| Formula | Space group | Functional | mdh* [m_0] |
|---|---|---|---|
| CsRb4Na3Pb8Br6Cl18 | #9 | ML-r²SCAN+rVV10 | 1.17 |
| Sr3AlAs3 | #64 | ML-r²SCAN+rVV10 | 1.52 |
| RbNaMgCl4 | #26 | ML-r2SCAN | 6.4 |
| BaSr3TiGeO8 | #144 | ML-r2SCAN | 14.4 |
| C6H9BrN2O6P2 | #2 | ML-r²SCAN+rVV10 | 9.1 |
| KHgS2 | C2/c | ML-r²SCAN+rVV10 | 4.1 |
| K4Ca(BO3)2 | Pnnm | ML-r2SCAN | 5.8 |
| Rb2LiGaP2 | #72 | ML-r2SCAN | 2.31 |